At the ML-r2SCAN meta-GGA level, paired Pd-on-Co and Co-on-Pd antisites in CoPd12Pt3 in P4/mmm (charge: 0) shows an energy to exchange two nearby atoms of 0.0 eV.
At the ML-r2SCAN meta-GGA level, paired Co-on-Zr and Zr-on-Co antisites in Zr2CoRh in Imm2 (charge: 0) shows an energy to exchange two nearby atoms of 2.0 eV.
According to ML-r2SCAN+rVV10, Lu and K on each other's sites in KLuZnTe3 in Cmcm (charge: 0) has an energy to exchange two nearby atoms of 2.3 eV.
According to ML-r2SCAN meta-GGA, paired Ni-on-Mn and Mn-on-Ni antisites in MnNi2Al5 in I4/mmm (charge: 0) has an energy to exchange two nearby atoms of 0.3 eV.
According to ML-r2SCAN meta-GGA, paired Pd-on-Bi and Bi-on-Pd antisites in Sr2Pd6Bi in C2/m (charge: 0) has an energy to exchange two nearby atoms of 1.1 eV.
At the ML-r2SCAN+rVV10 level, paired Pd-on-S and S-on-Pd antisites in PdAs2S4 in P21/c (charge: 0) shows an energy to exchange two nearby atoms of 2.2 eV.
According to ML-r2SCAN meta-GGA, paired Mg-on-Ga and Ga-on-Mg antisites in Mg3Ga4O9 in Cmm2 (charge: 0) has an energy to exchange two nearby atoms of 0.5 eV.
At the ML-r2SCAN meta-GGA level, paired Sc-on-Ta and Ta-on-Sc antisites in ScSnTaO6 in P42nm (charge: 0) shows an energy to exchange two nearby atoms of 0.3 eV.
According to ML-r2SCAN meta-GGA, paired Al-on-Ti and Ti-on-Al antisites in Ti2Al4C5 in P-1 (charge: 0) has an energy to exchange two nearby atoms of 1.1 eV.
According to ML-r2SCAN meta-GGA, paired Na-on-Ge and Ge-on-Na antisites in Na2GeO3 in P212121 (charge: 0) has an energy to exchange two nearby atoms of 3.4 eV.
At the ML-r2SCAN meta-GGA level, paired V-on-Ca and Ca-on-V antisites in Ca4Ta2V2H3O9 in P21 (charge: 0) shows an energy to exchange two nearby atoms of 2.8 eV.
According to ML-r2SCAN meta-GGA, paired Si-on-Sc and Sc-on-Si antisites in YZrScCuSi3 in P-6m2 (charge: 0) has an energy to exchange two nearby atoms of 3.8 eV.
According to ML-r2SCAN meta-GGA, Sn and V on each other's sites in SnV4Se8 in I-4m2 (charge: 0) has an energy to exchange two nearby atoms of 1.4 eV.
At the ML-r2SCAN meta-GGA level, Ag and Zn on each other's sites in Ag2ZnSiS4 in I-4 (charge: 0) shows an energy to exchange two nearby atoms of 0.5 eV.
According to ML-r2SCAN meta-GGA, paired Pt-on-Sn and Sn-on-Pt antisites in Mg6Pt3Sn in P21/m (charge: 0) has an energy to exchange two nearby atoms of 0.5 eV.
According to ML-r2SCAN meta-GGA, paired In-on-Ta and Ta-on-In antisites in InTaS4 in P2/c (charge: 0) has an energy to exchange two nearby atoms of 1.0 eV.
At the ML-r2SCAN meta-GGA level, O and Se on each other's sites in Zr(SeO3)2 in P21/c (charge: 0) shows an energy to exchange two nearby atoms of 5.9 eV.
At the ML-r2SCAN meta-GGA level, paired Pt-on-Pd and Pd-on-Pt antisites in Pd9PtSb2 in P4/mmm (charge: 0) shows an energy to exchange two nearby atoms of 0.1 eV.
At the ML-r2SCAN meta-GGA level, paired Cd-on-Mg and Mg-on-Cd antisites in ordered Mg0.5Cd0.5S in R3m (charge: 0) shows an energy to exchange two nearby atoms of -0.1 eV.
At the ML-r2SCAN meta-GGA level, paired Ga-on-Pd and Pd-on-Ga antisites in SrPd5Ga2 in Immm (charge: 0) shows an energy to exchange two nearby atoms of 1.3 eV.
At the ML-r2SCAN meta-GGA level, paired Ta-on-Ni and Ni-on-Ta antisites in TaNiSi in Pnma (charge: 0) shows an energy to exchange two nearby atoms of 2.3 eV.
According to ML-r2SCAN+U, paired Ca-on-Ga and Ga-on-Ca antisites in Ca2Ga3O8 in P-1 (charge: 0) has an energy to exchange two nearby atoms of 1.8 eV.
At the ML-r2SCAN meta-GGA level, paired Ge-on-Sn and Sn-on-Ge antisites in zinc-blende Sn0.5Ge0.5 (charge: 0) shows an energy to exchange two nearby atoms of 0.1 eV.
According to ML-r2SCAN meta-GGA, paired Zn-on-Sn and Sn-on-Zn antisites in Zn2SnS4 in Fd-3m (charge: 0) has an energy to exchange two nearby atoms of 0.9 eV.